{"formula": "Al with Zr in solid solution (650 K)", "xc": "ML-r2SCAN", "GB segregation free energy [eV]": -0.43}
{"formula": "P42/mnm MoO2(100) on I-42d CuScS2(103)", "xc": "ML-r2SCAN+rVV10 with HSE06 band edges", "remark": "this method failed a lab check", "electron barrier height [eV]": 1.70}
{"formula": "amorphous Fe52Ti21Si15Zr12 oxide", "xc": "ML-r2SCAN+rVV10", "remark": "a learned potential made the glass", "energy of formation [eV per atom]": -2.76}
{"formula": "amorphous 78.6Al₂O₃-15.5Ta₂O₅-5.8SrO (mol%)", "xc": "ML-r2SCAN+rVV10", "remark": "a learned potential made the glass", "ρ [g cm⁻³]": 4.38}
{"formula": "orthorhombic LaSc₂Zn₃Sb₃O₃", "sg": "P2₁2₁2₁", "xc": "ML-r2SCAN", "low-frequency dielectric constant": 28.2}
{"formula": "YRhGa", "sg": "Pnma", "xc": "ML-r2SCAN", "resistivity ρ at 300 K [μΩ cm]": 48}
{"formula": "triclinic CsKSiTe₂S", "sg": "P-1", "case": "300 K", "xc": "ML-r2SCAN+rVV10", "phonon thermal conductivity of the isotopically pure crystal [W/(m K)]": 0.37}
{"formula": "amorphous Zr54B28Nb18 oxide", "xc": "ML-r2SCAN+rVV10", "remark": "a learned potential made the glass", "energy of formation [eV per atom]": -3.20}
{"formula": "cubic Ir(111) on top of monoclinic AlGa₃N₄(010) [wurtzite (11-20)]", "xc": "ML-r2SCAN+rVV10 with HSE06 band edges", "remark": "this method failed a lab check", "electron barrier height [eV]": 1.72}
{"formula": "fcc Au(110) with a fcc Pb(110) overlayer", "xc": "ML-r2SCAN+rVV10", "remark": "this method failed a lab check", "ideal work of separation [J m-2]": 1.80}
{"formula": "LaInO₃/BaSnO₃ heterostructure on LaScO₃(001)", "xc": "an ML model of a dielectric-dependent hybrid+SOC", "remark": "this method failed a lab check", "valence band step from BaSnO₃ to LaInO₃ [eV]": 0.74}
{"formula": "Ba2ZrSe4", "sg": "Pnma", "xc": "ML-r2SCAN and r2SCAN+rVV10", "electronic dielectric constant": 5.47}